Formula	Functional	Remark	Energy of formation [eV atom⁻¹]
Ga–As–Te–Se glass (8 at.% Ga, 29 at.% As, 39 at.% Te and 24 at.% Se)	ML-r2SCAN+D3	a learned potential made the glass	-0.04
amorphous Ge18S82	ML-r2SCAN+D3	a learned potential made the glass	-0.11
amorphous Si37Sr30Al27Ti6 oxynitride with 34% N	ML-r2SCAN	a learned potential made the glass	-2.47
Ge–Si–As–Se glass (31 at.% Ge, 20 at.% Si, 14 at.% As and 35 at.% Se)	ML-r2SCAN+D3	a learned potential made the glass	-0.08
Si-Ta-Sr-O-N glass (cation ratio Si:Ta:Sr = 40:33:27, N/(N+O) = 0.29)	ML-r2SCAN	a learned potential made the glass	-2.46
Si–Se glass (31 at.% Si and 69 at.% Se)	ML-r2SCAN+D3	a learned potential made the glass	-0.37
Si-Sr-O-N glass (cation ratio Si:Sr = 88:12, N/(N+O) = 0.05)	ML-r2SCAN	a learned potential made the glass	-2.84
Ga–Ge–Sb–S glass (24 at.% Ga, 33 at.% Ge, 6 at.% Sb and 37 at.% S)	ML-r2SCAN+D3	a learned potential made the glass	-0.29
Ga–Sb–Te–Se glass (9 at.% Ga, 5 at.% Sb, 15 at.% Te and 71 at.% Se)	ML-r2SCAN+D3	a learned potential made the glass	-0.07
Ga–As–Se glass (32 at.% Ga, 10 at.% As and 58 at.% Se)	ML-r2SCAN+D3	a learned potential made the glass	-0.48
amorphous Sr40Si31Ta29 oxynitride with 23% N	ML-r2SCAN	a learned potential made the glass	-2.65
Si-Ti-O-N glass (cation ratio Si:Ti = 56:44, N/(N+O) = 0.4)	ML-r2SCAN	a learned potential made the glass	-2.13
Y-Ta-O-N glass (cation ratio Y:Ta = 65:35, N/(N+O) = 0.34)	ML-r2SCAN	a learned potential made the glass	-2.66
Ge–Sb–Te–Se glass (34 at.% Ge, 24 at.% Sb, 19 at.% Te and 23 at.% Se)	ML-r2SCAN+D3	a learned potential made the glass	-0.01
SiLaOx glass (Si:La = 59:41)	ML-r2SCAN	a learned potential made the glass	-3.28
Si-Ta-O-N glass (cation ratio Si:Ta = 90:10, N/(N+O) = 0.1)	ML-r2SCAN	a learned potential made the glass	-2.67
SiSrScOx glass (Si:Sr:Sc = 58:25:17)	ML-r2SCAN	a learned potential made the glass	-3.18
Si-Y-La-O-N glass (cation ratio Si:Y:La = 72:17:11, N/(N+O) = 0.16)	ML-r2SCAN	a learned potential made the glass	-2.82
amorphous Ge23Sb7S70	ML-r2SCAN+D3	a learned potential made the glass	-0.22
amorphous As18Si16Se66	ML-r2SCAN+D3	a learned potential made the glass	-0.20
amorphous Si76La21Cr3 oxide	ML-r2SCAN	a learned potential made the glass	-3.07
amorphous Ge41Sb13Te46	ML-r2SCAN+D3	a learned potential made the glass	0.07
magnesium aluminum titanium oxide glass (Al/(Mg+Al+Ti) = 0.16, Ti/(Mg+Al+Ti) = 0.07)	ML-r2SCAN	a learned potential made the glass	-2.88
amorphous Ga8Se92	ML-r2SCAN+D3	a learned potential made the glass	-0.02
SiAlYOx glass (Si:Al:Y = 43:40:17)	ML-r2SCAN	a learned potential made the glass	-3.15
amorphous Al92Y8 oxide	ML-r2SCAN	a learned potential made the glass	-3.17
Si-Mg-Ti-O-N glass (cation ratio Si:Mg:Ti = 63:32:5, N/(N+O) = 0.25)	ML-r2SCAN	a learned potential made the glass	-2.42
MgAlSiOx glass (Mg:Al:Si = 45:43:12)	ML-r2SCAN	a learned potential made the glass	-2.99
amorphous Y45Si44Al11 oxide	ML-r2SCAN	a learned potential made the glass	-3.36
Ge–Sb–Te–Se glass (25 at.% Ge, 13 at.% Sb, 13 at.% Te and 49 at.% Se)	ML-r2SCAN+D3	a learned potential made the glass	-0.13
amorphous Ge25Te75	ML-r2SCAN+D3	a learned potential made the glass	0.08
amorphous Si25Ga65Se10	ML-r2SCAN+D3	a learned potential made the glass	-0.38